Surrogate-model predictions

At the ML-DFT-HSE06 level, Br on C's site next to a vacancy of Si in 4H-SiC in P63mc shows a pair binding energy for EF at the VBM (energy released on pairing) of 3.36 eV.

According to ML-DFT-HSE06, lutetium at the aluminum position neighboring selenium at the oxygen position in corundum (aluminum oxide) has a pair binding energy for (Lu_Al-Se_O) (q = +1) formed from Lu_Al (q = 0) + Se_O (q = +1) (energy released on pairing) of 0.39 eV.

At the ML-DFT-HSE06 level, hafnium at the gallium position neighboring yttrium at the gallium position in gallium(III) nitride (GaN) shows a pair binding energy for neutral defects (energy released on pairing) of 0.07 eV.

According to ML-DFT-HSE06, carbon at the oxygen position neighboring iron at the hafnium position in m-hafnia has a pair binding energy for neutral defects (energy released on pairing) of 4.08 eV.

According to ML-predicted DFT-HSE06, Mg on Al's site next to Sr on Al's site in wurtzite AlN in P63mc has a pair binding energy for EF at the CBM (energy released on pairing) of -0.52 eV.

According to ML-estimated DFT-HSE06, tantalum at the zirconium position neighboring a manganese interstitial defect in monoclinic zirconium dioxide has a pair binding energy for (Ta_Zr-Mn_i) (q = +4) formed from Ta_Zr (q = +1) + Mn_i (q = +3) (energy released on pairing) of -0.35 eV.

At the estimated DFT-HSE06 level, magnesium at the hafnium position neighboring a copper interstitial defect in HZO (HfZrO4) in Pc (chemically ordered alloy) shows a pair binding energy for (Mg_Hf-Cu_i) (q = -1) formed from Mg_Hf (q = -2) + Cu_i (q = +1) (energy released on pairing) of 0.92 eV.

At the ML-estimated DFT-HSE06 level, a copper interstitial defect neighboring a silicon interstitial in silicon (Si) shows a pair binding energy for (Cu_i-Si_i) (q = +2) formed from Cu_i (q = +1) + Si_i (q = +1) (energy released on pairing) of 0.35 eV.

At the surrogate DFT-HSE06 level, Ca on Si's site next to interstitial Cu in alpha-quartz SiO2 in P3221 shows a pair binding energy for (Ca_Si-Cu_i) (q = 0) formed from Ca_Si (q = -1) + Cu_i (q = +1) (energy released on pairing) of 2.72 eV.

According to ML-estimated DFT-HSE06, zirconium at the gallium position neighboring a manganese interstitial defect in monoclinic gallium(III) oxide has a pair binding energy for (Zr_Ga-Mn_i) (q = +2) formed from Zr_Ga (q = +1) + Mn_i (q = +1) (energy released on pairing) of -0.39 eV.

At the ML-estimated DFT-HSE06 level, Cd on Si's site next to a vacancy of Si in beta-Si3N4 in P63/m shows a pair binding energy for (Cd_Si-V_Si) (q = +1) formed from Cd_Si (q = +1) + V_Si (q = 0) (energy released on pairing) of 2.62 eV.

According to estimated DFT-HSE06, silicon at the indium position neighboring a manganese interstitial defect in bixbyite indium(III) oxide has a pair binding energy for (Si_In-Mn_i) (q = +3) formed from Si_In (q = +1) + Mn_i (q = +2) (energy released on pairing) of 0.2 eV.